Surrogate-model predictions

Crystal & Theory & Remark & Result \\
\hline
BaAg5(10-10) (P6/mmm)/Re(0001) (P63/mmc) interface & ML-r²SCAN+rVV10 & - & work per unit area to separate the interface into two free surfaces 2.5 J m-2 \\
CaCrO4(100) (I41/amd)/HgCdTe2(100) (P-4m2) [zincblende (110)] interface & ML-r²SCAN+rVV10 & - & work per unit area to separate the interface into two free surfaces 0.5 J m-2 \\
Zr3Ge(100) (P42/n)/CrB4(100) (Pnnm) interface & ML-r²SCAN+rVV10 & - & work per unit area to separate the interface into two free surfaces 5.4 J m-2 \\
CoSn2(100) (I4/mcm)/LaZn5(0001) (P6/mmm) interface & ML-r²SCAN+rVV10 & - & work per unit area to separate the interface into two free surfaces 2 J m-2 \\
TiSe2(0001) (P-3m1)/SrN2O6(111) (Pa-3) interface & ML-r²SCAN+rVV10 & this method failed a lab check: work of separation & work per unit area to separate the interface into two free surfaces 0.2 J m-2 \\
Zr3Ge(100) (P42/n)/Ru2Si(010) (Pnma) interface & ML-r²SCAN+rVV10 & - & work per unit area to separate the interface into two free surfaces 4.1 J m-2 \\
TaTe2(20-1) (C2/m)/ErNiSb(110) (F-43m) interface & ML-r²SCAN+rVV10 & this method failed a lab check: work of separation & work per unit area to separate the interface into two free surfaces 1 J m-2 \\
Lu(10-10) (P63/mmc)/CuAl2(101) (I4/mcm) interface & ML-r²SCAN+rVV10 & - & work per unit area to separate the interface into two free surfaces 3.1 J m-2 \\
PaN(100) (Fm-3m)/Hf3Te2(001) (I4/mmm) interface & ML-r²SCAN+rVV10 & - & work per unit area to separate the interface into two free surfaces 1.2 J m-2 \\
Os(0001)–HfSiO4(101) (zircon structure) interface & ML-r²SCAN+rVV10 & this method failed a lab check: a work of adhesion's change between two substrates & reversible work per unit area to separate the interface into two free surfaces 1.2 J m-2 \\
Pna21 CdP2(010) on I-42m NiSi3P4(100) & ML-r²SCAN+rVV10 & - & work per unit area to separate the interface into two free surfaces 1.5 J m-2 \\
ThSiO4(110) (I41/amd)/PbSe(100) (Fm-3m) interface & ML-r²SCAN+rVV10 & - & work per unit area to separate the interface into two free surfaces 0.6 J m-2 \\
PrHg(110) (Pm-3m)/Ta4AlC3(0001) (P63/mmc) interface & ML-r²SCAN+rVV10 & - & work per unit area to separate the interface into two free surfaces 2.8 J m-2 \\
P-31c Ti6O(10-10) on Ibam Ti6Ge5(110) & ML-r²SCAN+rVV10 & - & work per unit area to separate the interface into two free surfaces 3.9 J m-2 \\
AlB2(10-11) (P6/mmm)/MoS2(0001) (P63/mmc) interface & ML-r²SCAN+rVV10 & this method failed a lab check: work of separation & work per unit area to separate the interface into two free surfaces 0.5 J m-2 \\
LaN(100) (Fm-3m)/RbAlF4(111) (P4/mbm) interface & ML-r²SCAN+rVV10 & - & work per unit area to separate the interface into two free surfaces 0.7 J m-2 \\
MoB(001) (I41/amd)/Na2PtO2(010) (Immm) interface & ML-r²SCAN+rVV10 & this method failed a lab check: work of separation & work per unit area to separate the interface into two free surfaces 1.5 J m-2 \\
LaGa2(0001) (P6/mmm)/MoO2(100) (P42/mnm) interface & ML-r²SCAN+rVV10 & - & work per unit area to separate the interface into two free surfaces 2.8 J m-2 \\
WSi2(001) (I4/mmm)/SiO2(110) (I-42d) interface & ML-r²SCAN+rVV10 & this method failed a lab check: work of separation & work per unit area to separate the interface into two free surfaces 2 J m-2 \\
C2/m TaSb2(10-1) on I4/mmm Hf3Te2(001) & ML-r²SCAN+rVV10 & - & work per unit area to separate the interface into two free surfaces 0.4 J m-2 \\
Bi2MoO6(100) (Pca21)/Sr2TiO4(001) (I4/mmm) interface & ML-r²SCAN+rVV10 & - & work per unit area to separate the interface into two free surfaces 0.9 J m-2 \\
P63mc MoN(10-10) on I41/amd Mg2NF(001) & ML-r²SCAN+rVV10 & this method failed a lab check: work of separation & work per unit area to separate the interface into two free surfaces 1.9 J m-2 \\
ScNi2(100) (Fd-3m)/HfH2(112) (I4/mmm) interface & ML-r²SCAN+rVV10 & - & work per unit area to separate the interface into two free surfaces 3.8 J m-2 \\
ScB12(110) (Fm-3m)/Tm2O3(110) (Ia-3) interface & ML-r²SCAN+rVV10 & this method failed a lab check: work of separation & work per unit area to separate the interface into two free surfaces 2.9 J m-2 \\